tin (space group No. 166), Al as a dilute alloying solute by ML-r2SCAN+rVV10 => solution energy referenced to the solute's elemental chemical potential 0.57 eV
bilayer ZrBr by ML-r2SCAN+rVV10 (remark: this method failed a lab check) => work of adhesion (W_ad) 0.277 J/m2
bilayer ZnTl2Te4 by ML-r2SCAN+rVV10 (remark: this method failed a lab check) => work of adhesion (W_ad) 0.324 J/m2
Ba2N3Nb (space group No. 64) by ML-r²SCAN => ion-clamped dielectric constant 5.93
interface of AlGaAs (56.25% Al) with InAlP (50% In) grown on GaP(110) by ML-HSE06 + spin-orbit coupling (remark: this method failed a lab check) => valence band discontinuity ΔE_v (positive if higher in Al0.5625Ga0.4375As) 0.49 eV
a-ZrO2 with a crystalline MoC metal gate, with 2 interfacial O atoms per nm² by ML-r²SCAN (remark: a learned potential made the glass; this method failed a lab check) => effective metal work function 4.07 eV
HScSe (space group No. 187) by ML-HSE => ion-clamped dielectric constant 10.2
Cu16FeIn7O32 (space group No. 5), iron–copper anti-site defect pair, charge: 0 by ML-r²SCAN => defect formation energy E_form of a closely spaced antisite pair 0.14 eV
KTa0.5Nb0.5O3/Ba0.5Pb0.5Sn0.5Ti0.5O3 on LaAl0.5Y0.5O3(001) by an ML model of a dielectric-dependent hybrid + spin-orbit coupling (remark: this method failed a lab check) => conduction band discontinuity ΔE_c (positive if higher in Ba0.5Pb0.5Sn0.5Ti0.5O3) 1.11 eV
Ba5Ca4La2Ag10 (space group I4/mmm) by ML-r²SCAN => predicted electronic band gap 0.00 eV
cadmium tellurite (space group No. 62) by ML-r2SCAN+rVV10 => bulk modulus B_0 81 GPa
Pd2Ru3Sb5 (space group No. 217) by ML-r2SCAN+rVV10 => predicted electronic band gap 0.00 eV
Ti3Al(0001)/cubic C(100) junction, coincidence cell 2 by ML-r2SCAN+rVV10 (remark: this method failed a lab check) => ideal work of separation (W_sep) 5.55 J/m2
Cu2LaLi2(40-1) (space group No. 12) by ML-GGA-PBEsol => specific surface energy 0.81 J/m2
Bi10Ca4La5Sr4 (space group No. 12) by ML-r2SCAN+rVV10 => formation energy from the elements -1.13 eV per atom
HfNd2S5(110) (space group No. 62), from the bulk band edges by ML-r²SCAN (remark: 4f levels left out) => ionisation energy 5.49 eV
Ca3O12S2Se(101) (space group No. 60) by ML-r²SCAN => specific surface energy 0.50 J/m2
Pb3Sr4(332) (space group No. 220) by ML-r2SCAN+rVV10 => specific surface energy 0.67 J/m2
BaLa2Ga2O7 (space group P42/mnm), La on Ga's site by ML-r2SCAN with HSE06 band edges (remark: further charges may be stable) => (+/0) donor level above the valence band 0.81 eV
FeFr4Se8 (space group No. 36) by ML-r2SCAN+rVV10 => predicted electronic band gap 0.74 eV
C2LiO2 (space group No. 12), substitutional chlorine on the oxygen site by ML-HSE (remark: further charges may be stable) => (0/-) acceptor level above the valence band 3.04 eV
Ba2FeMnO5 (space group No. 46) by ML-r2SCAN+U (remark: without LO-TO splitting) => highest phonon wavenumber at q = 0 (without LO–TO splitting) 696 cm⁻¹
Bi2IO4Tb (space group No. 123) by ML-r²SCAN => formation energy from the elements -2.12 eV per atom
melt-quenched amorphous Si21Te79 by ML-r2SCAN+D3 (remark: a learned potential made the glass) => formation energy per atom (ΔE_f) 0.05 eV per atom